ML-r2SCAN predicts that Ta$_3$NbV$_6$ZnPd [Pm-3, #200] has a spectral reflectance R(λ) at 650 nm of 64 %. ML-r2SCAN predicts that Ca$_2$Al$_9$In$_6$Sn$_4$Ir$_2$Rh$_2$ [Amm2, #38] has a spectral reflectance R(λ) at 650 nm of 58 %. ML-r²SCAN+rVV10 gives Ba$_{15}$Bi$_{12}$As$_2$S [I4/mmm, #139] a spectral reflectance R(λ) at 650 nm of 34 %. ML-r2SCAN gives Pt8Sb [I4/mmm] a spectral reflectance R(λ) at 650 nm of 69 %. ML-r2SCAN predicts that Sc2Ni2Zn3 [C2/m] has a spectral reflectance R(λ) at 650 nm of 57 %. ML-r2SCAN predicts that Ni$_2$Au$_4$Ga [P4$_1$2$_1$2, #92] has a spectral reflectance R(λ) at 650 nm of 61 %. ML-r2SCAN gives Rh2Al8Si [C2/m] a spectral reflectance R(λ) at 650 nm of 58 %. ML-r2SCAN predicts that Ca$_7$La$_4$Zn$_4$Sn$_5$ [Pnma, #62] has a spectral reflectance R(λ) at 650 nm of 52 %. ML-r2SCAN gives LaAlRuP$_2$ [I-4m2, #119] a spectral reflectance R(λ) at 650 nm of 48 %. ML-r2SCAN gives Na2PtAl3O6 [R-3m] a spectral reflectance R(λ) at 650 nm of 12 %. ML-r2SCAN predicts that Au$_2$PdPt$_6$ [C2/m, #12] has a spectral reflectance R(λ) at 650 nm of 75 %. ML-r2SCAN gives LuNb$_4$V$_5$Co$_2$Rh [P-1, #2] a spectral reflectance R(λ) at 650 nm of 64 %. ML-r2SCAN gives Cr$_6$Ga$_2$N [P4/mmm, #123] a spectral reflectance R(λ) at 650 nm of 50 %. ML-r2SCAN predicts that Hf2NiGa5 [Pc] has a spectral reflectance R(λ) at 650 nm of 55 %. ML-r2SCAN gives HfMo$_2$Zn$_6$ [R-3m, #166] a spectral reflectance R(λ) at 650 nm of 53 %. ML-r2SCAN predicts that NbFe$_2$W$_3$Mo$_6$ [Cmmm, #65] has a spectral reflectance R(λ) at 650 nm of 62 %.